formula & space group & case & functional & remark & valence band maximum below the vacuum level [eV] \\
\hline
NbAsO5 & P42/m, #84 & (001)-oriented surface & ML-r2SCAN & - & 9.00 \\
HoCoO3 & Pnma & (100) surface & ML-r2SCAN & 4f levels left out & 5.53 \\
barium yttrium nickel oxide BaY2NiO5 & Immm, #71 & (010)-oriented surface & ML-r²SCAN+U+rVV10 & - & 5.55 \\
Cu8InAl6EuF32 & P-1, #2 & (001)-oriented surface & ML-r2SCAN & - & 5.47 \\
yttrium thallium fluoride YTlF6 & R-3, #148 & (0001)-oriented surface & ML-r2SCAN & - & 9.54 \\
CdAlSiAs3 & P31 & (11-20) surface & ML-r2SCAN & - & 5.38 \\
Mn2InSbO6 & R3, #146 & (11-20)-oriented surface & ML-r²SCAN+U & - & 5.78 \\
WSeO6 & Imma, #74 & (101)-oriented surface & ML-r2SCAN & - & 7.97 \\
rubidium lead oxide Rb2PbO3 & Cmcm, #63 & (010)-oriented surface & ML-r2SCAN & - & 3.71 \\
TaCo4Pb2O9F7 & P-1 & (001) surface & ML-r²SCAN+rVV10 & - & 7.57 \\
indium protactinium nitride InPa3N6 & Ia-3, #206 & (211)-oriented surface & ML-r2SCAN & - & 4.21 \\
yttrium iridium aluminum hydride Y2IrAlH12 & R3m, #160 & (10-11)-oriented surface & ML-r²SCAN+rVV10 & - & 6.05 \\
Sr15Ca4Ti4S12O15 & R3m & (11-20) surface & ML-r2SCAN & - & 3.91 \\
strontium magnesium oxide SrMgO3 & Fm-3m, #225 & (110)-oriented surface & ML-r2SCAN & - & 5.12 \\
Cd6InAs4I3 & I-4m2, #119 & (001)-oriented surface & ML-r²SCAN+rVV10 & - & 5.58 \\
magnesium indium gallium telluride MgInGaTe4 & I-4, #82 & (110)-oriented surface & ML-r²SCAN+rVV10 & - & 5.59 \\
(CO2)(SeO2F2) & Cmm2, #35 & (110)-oriented surface & ML-r²SCAN+rVV10 & - & 8.69 \\
Tl2Cu2GeTe4 & Fmm2 & (111) surface & ML-r2SCAN & - & 4.57 \\
Ba3Ga3Te12As2P2 & R-3c & (02-21) surface & ML-r²SCAN+D4 & - & 4.81 \\
C6H3ClF5N & P-1, #2 & (100)-oriented surface & ML-r²SCAN+rVV10 & - & 6.44 \\
cesium copper zirconium selenide CsCuZrSe3 & Cmcm, #63 & (010)-oriented surface & ML-r2SCAN & - & 1.58 \\
scandium iron oxide ScFeO3 & Pnma, #62 & (011)-oriented surface & ML-r2SCAN & - & 5.78 \\
MgSeO4 & C2/m & (110) surface & ML-r²SCAN+rVV10 & - & 7.84 \\
Ba2SiSe4 & Pnma, #62 & (100)-oriented surface & ML-r²SCAN+rVV10 & - & 4.65 \\